# Approximate values from a learned model for materials that may not exist

## K₂LiCdBr₅ [P1, triclinic]
ML-HSE06 hybrid DFT results
estimated energy gap: 4.24 eV

## MgBe₈P₆ [P2/m, monoclinic]
ML-r2SCAN meta-GGA results
enthalpy of formation: -0.40 eV/atom